Ba3Ca4O7 in R-3m, no. 166 was studied in ML-HSE06, where its static ε_r equals 27.5.